Surrogate-model predictions for real and hypothetical materials (not calculations):

With ML-r2SCAN+rVV10, we obtain for Sr4Ca2Se3F6 in P-1 (at 300 K) a κL (isotopically pure) of 2.78 W/m-K. Calculations on MgV₅Cu₅RhAu in Pmmm with ML-HSE yield an estimated E_gap of 0.00 eV. Calculations on a (100)-oriented surface of GaHfF₇ in P-1 (from the bulk band edges) with ML-HSE yield a VBM depth below vacuum of 12.06 eV. With ML-r²SCAN, we obtain for NaAs(PO4)2 in C2/m an effective mass of electrons of 1.13 m_e. Calculations on glassy La–Y–O–N (38.9 at.% La, 5.3 at.% Y, 34.6 at.% O and 21.2 at.% N) with ML-r2SCAN+rVV10 (remark: a learned potential made the glass) yield a formation energy relative to the pure elements of -2.71 eV atom⁻¹. Calculations on Mg₃Ti₂Ni₁₃As₂O₃₇ in I-4m2 with ML-r2SCAN+U yield an effective mass of holes of 4.1 m_e. Calculations on largely disordered Pb3Al on amorphous Al2O3 with ML-r²SCAN (remark: a learned potential made the glass; this method failed a lab check) yield a Φm,eff of 3.91 eV. Calculations on Nb₆I₁₃F in P2₁2₁2 with ML-r2SCAN+rVV10 yield an effective mass of electrons of 5.7 m_e.